{"compound": "Zr5Al3C(10-10) (P63/mcm)/InTe(111) (Fm-3m) interface", "method": "ML-r2SCAN+rVV10", "remark": "this method failed a lab check", "interface separation energy [J m-2]": 1.92}
{"compound": "NiRh2", "space_group": "P-3m1", "method": "ML-r2SCAN meta-GGA", "G [GPa]": 130}
{"compound": "interface between Cu(001) and AlF3(01−12)", "method": "ML-r2SCAN+rVV10", "remark": "this method failed a lab check", "work of interfacial separation per unit area [J m-2]": 0.43}
{"compound": "Ba2Ca3Sb4", "space_group": "P21/c", "method": "ML-HSE06 hybrid DFT", "estimated band gap [eV]": 0.76}
{"compound": "CoBi3Ru3O", "space_group": "F-43m", "system": "(110) surface", "method": "ML-r2SCAN meta-GGA", "E_vac − EF [eV]": 4.18}
{"compound": "EuCdH4", "space_group": "Cmc21", "method": "ML-HSE06 hybrid DFT", "electronic part of the relative permittivity (εel)": 5.30}
{"compound": "SrWO4", "space_group": "I41/a", "system": "(001) surface", "method": "ML-r2SCAN meta-GGA", "ionization energy [eV]": 7.47}
{"compound": "AgCsKSbTe4", "space_group": "Cc", "method": "ML-DD-r2SCANH with spin-orbit coupling", "estimated band gap [eV]": 1.19}
{"compound": "Ge6LaMg3Nb", "space_group": "R3m", "method": "ML-r2SCAN meta-GGA", "bulk modulus K [GPa]": 74}
{"compound": "Tb2ZnGeO6", "space_group": "P1", "method": "ML-HSE06 hybrid DFT", "remark": "4f levels left out", "estimated band gap [eV]": 4.64}
{"compound": "MoFeP", "space_group": "P21/m", "method": "ML-r2SCAN meta-GGA", "intrinsic resistivity at 300 K [μΩ-cm]": 99}
{"compound": "Cu2Ho2Mg3O10Pt", "space_group": "C2/m", "method": "ML-r2SCAN meta-GGA", "remark": "without LO-TO splitting", "ω_max(Γ) [cm-1]": 664}
{"compound": "Mg7Pt4Y3", "space_group": "C2/m", "system": "(111) surface plane", "method": "ML-r2SCAN meta-GGA", "E_vac − EF [eV]": 3.36}
{"compound": "MnPS3 homobilayer", "method": "ML-r2SCAN+rVV10", "remark": "this method failed a lab check", "separation work [J m-2]": 0.247}
{"compound": "LaZn2", "space_group": "Fd-3m", "system": "(111) surface plane", "method": "ML-r2SCAN meta-GGA", "specific surface energy [J m-2]": 0.93}
{"compound": "50HfO2–17.9Ta2O5–21.8CaO–10.3Nb2O5 glass (mol%)", "method": "ML-r2SCAN meta-GGA", "remark": "a learned potential made the glass", "static k value": 18.2}
{"compound": "crystalline Hf3NbN4 deposited on a-HfO2, with 4.5 O/nm² at the interface", "method": "ML-r2SCAN meta-GGA", "remark": "a learned potential made the glass; this method failed a lab check", "Φm,eff [eV]": 4.17}
{"compound": "a-Zr0.6Ca0.4O1.6/4H-SiC insulator-semiconductor interface", "method": "ML-r2SCAN with hybrid band edges", "remark": "a learned potential made the glass; this method failed a lab check", "conduction-edge offset (Zr0.6Ca0.4O1.6 relative to 4H-SiC) [eV]": 0.25}
{"compound": "Na3Se6Tb2Y", "space_group": "C2/m", "method": "ML-r2SCAN meta-GGA", "mh [m_0]": 0.79}
{"compound": "SnIr12Pb3O32", "space_group": "P-43m", "method": "ML-r2SCAN meta-GGA", "orientation-averaged linear expansion coefficient α(300 K) [ppm/°C]": 5.7}
{"compound": "S11Se67Si22 glass", "method": "ML-r2SCAN+rVV10", "remark": "a learned potential made the glass", "E_form [eV per atom]": -0.27}
{"compound": "Pd8Sc7SnSr7", "space_group": "P6/mmm", "method": "ML-r2SCAN meta-GGA", "formation energy per atom [eV per atom]": -0.61}
{"compound": "MnSbPd2", "space_group": "P-3m1", "method": "ML-r2SCAN meta-GGA", "estimated band gap [eV]": 0.00}
{"compound": "Ca6O8Sn", "space_group": "Fm-3m", "method": "ML-r2SCANh", "remark": "without LO-TO splitting", "ω_max(Γ) [cm-1]": 549}